Calculated results with some random noise added

[approximate HSE] ordered Hf0.5Zr0.5O2 in Pc, no. 7, Al–W complex (Al_Hf–W_Hf), an ordered alloy (remark: some electrons of Al_Hf–W_Hf(-4) may be the host's own; Al_Hf–W_Hf(-4) may not be converged; some electrons of Al_Hf–W_Hf(-5) may be the host's own; Al_Hf–W_Hf(-5) may not be converged): transition level (4-/5-) above Ev = 5.27 eV